Estimates, from a fitted model

For each compound: ML-estimated fundamental band gap [eV]; ML-estimated enthalpy of formation [eV/atom]; ML-estimated thermal conductivity λ [W/(m K)]; ML-estimated bulk modulus B [GPa]
Mo0.3Se0.7B2 = 1.46 -0.29 25.1 150
Cs3Sb1.8Bi0.2Cl9 (P321) = 2.86 -1.59 0.337 13
Tl0.2Rb0.8Cl = 5.23 -1.95 0.68 15
TbAs0.8In0.2Se = 0.96 -1.58 2.06 73
Gd6Er2Ti3Ni3S21 = 0.62 -1.76 0.98 80
K2B4S7 = 3.20 -0.82 2.85 18
Rb0.03Tl0.97PMoO6 = 2.99 -2.03 1.60 41
BaBeSiSe4 = 3.36 -1.28 1.23 35
Sm3SiTe6I = 1.12 -1.23 0.54 36
Ge0.9Se0.1Al = 0.99 -0.17 6.9 71
RbZn2B3O7 = 4.70 -2.40 2.81 46
Rb2Cu3B16O28 = 3.17 -2.45 4.76 58
Al3NiRh2F17 = 3.74 -2.87 3.84 48
SrGa2SiS6 = 3.64 -1.27 0.96 46
Ba2CrPb2O7 = 1.80 -2.15 1.23 41
SmLuO3 = 5.45 -3.85 2.30 160
K3GaP2 = 1.48 -0.57 1.65 23
ScGaO3 = 4.93 -3.11 11.5 200
Cs4MnBr6 (R-3c) = 4.90 -1.89 0.54 14
HgS0.96O0.04 (P3_221) = 2.08 -0.29 0.79 20
Eu2ReGe2S6O = 1.87 -1.35 1.36 51
K3V4FeO13 = 1.66 -2.34 1.92 49
K2Fe2HgS5 = 1.41 -0.84 1.53 25
TlTc2O5F5 = 2.96 -1.76 1.07 20
O0.6Cu2.4PSe4 = 1.38 -0.30 1.06 42
Nd4Se3S4 = 1.67 -2.14 1.61 72
Sr2P4(TeO6)3 = 4.52 -2.28 1.77 54
NaInS0.15Se1.85 = 2.57 -0.97 0.99 39
In0.3Ga0.7NO0.052 = 2.36 -0.55 22.7 170
Fe0.94Y0.06AsSe = 0.24 -0.41 6.3 110
P0.02N0.98 = 6.58 0.25 1.63 3.1
CaCu2MoO6 (P2_1/c) = 2.22 -1.86 2.20 69